Properties predicted by machine learning for possibly hypothetical materials

orthorhombic CrRh6Sn5 in Cmmm, #65
functional: ML-r2SCAN
elastic constant (C44): 68.4 GPa

tetragonal RbRa4CuO4(CO3)2 in I-42m, #121
functional: ML-r2SCAN
elastic constant (C44): 21.7 GPa

TlCeCr2O8 in C2/m
functional: ML-r2SCAN+U
elastic constant (C44): 15.0 GPa

hexagonal Ho5Ir3 in P63/mcm, #193
functional: ML-r2SCAN
elastic constant (C44): 31.1 GPa

cubic Sr11In3Mn4 in Fm-3m, #225
functional: ML-r2SCAN
elastic constant (C44): 16.4 GPa

monoclinic La2N2Se in C2/c, #15
functional: ML-r2SCAN
elastic constant (C44): 53.7 GPa

tetragonal La5SiSnN2 in I41/a, #88
functional: ML-r2SCAN
elastic constant (C44): 30.3 GPa

rhombohedral RhGeAsSe in R3m, #160
functional: ML-r2SCAN
elastic constant (C44): 25.4 GPa

orthorhombic AgCuRhTe3 in Ima2, #46
functional: ML-r2SCAN+rVV10
elastic constant (C44): 17.0 GPa

trigonal GaCu2Te5 in P3m1, #156
functional: ML-r2SCAN
elastic constant (C44): 12.6 GPa

tetragonal Ca3V3Cu4Ni2 in P4/mmm, #123
functional: ML-r2SCAN
elastic constant (C44): 38.6 GPa

tetragonal Zr5Be4Ir in P4/mmm, #123
functional: ML-r2SCAN
elastic constant (C44): 72.7 GPa

MnCoNiGa in F-43m
functional: ML-r2SCAN
elastic constant (C44): 138.8 GPa

hexagonal LaNi3Zn2 in P6/mmm, #191
functional: ML-r2SCAN
elastic constant (C44): 54.5 GPa

orthorhombic Ac3VNi2Sn8 in Pmn21, #31
functional: ML-r2SCAN
elastic constant (C44): 40.1 GPa

monoclinic Sr3Au2Si2 in C2/m, #12
functional: ML-r2SCAN
elastic constant (C44): 28.3 GPa

orthorhombic HfIr6Zn5 in Cmmm, #65
functional: ML-r2SCAN
elastic constant (C44): 122.6 GPa

hexagonal Ti4Cr8Bi3As9 in P63/mmc, #194
functional: ML-r2SCAN
elastic constant (C44): 42.8 GPa

TaCuW in Fmm2
functional: ML-r2SCAN
elastic constant (C44): 95.2 GPa

orthorhombic Co4Bi4Pd5Rh15 in Imma, #74
functional: ML-r2SCAN
elastic constant (C44): 72.5 GPa

monoclinic SrPdPtSn in C2, #5
functional: ML-r2SCAN
elastic constant (C44): 28.0 GPa

Ta4Ga3Bi3 in Pnma
functional: ML-r2SCAN
elastic constant (C44): 38.3 GPa

monoclinic BiZnF5 in P21/c, #14
functional: ML-r2SCAN
elastic constant (C44): 27.1 GPa

Sr2FeCoSbO7 in Pnma
functional: ML-r2SCAN+U
elastic constant (C44): 70.4 GPa

tetragonal Nb2FeNiSn2 in I-42d, #122
functional: ML-r2SCAN
elastic constant (C44): 72.9 GPa

monoclinic Sr2PbTaO6 in P21/c, #14
functional: ML-r2SCAN
elastic constant (C44): 65.9 GPa

trigonal Mn2In4Bi6Mo3Se5 in P-3, #147
functional: ML-r2SCAN
elastic constant (C44): 18.4 GPa

Ta5VHf6 in C2/m
functional: ML-r2SCAN
elastic constant (C44): 68.4 GPa

cubic La10Si2I6Br5Cl in I4132, #214
functional: ML-r2SCAN+rVV10
elastic constant (C44): 13.4 GPa

monoclinic InSiSb3Se8 in C2/m, #12
functional: ML-r2SCAN+rVV10 and r2SCAN
elastic constant (C44): 10.5 GPa

triclinic Sr7Al4O19 in P-1, #2
functional: ML-r2SCAN
elastic constant (C44): 49.0 GPa

trigonal YGaPO6 in P-31c, #163
functional: ML-r2SCAN
elastic constant (C44): 65.0 GPa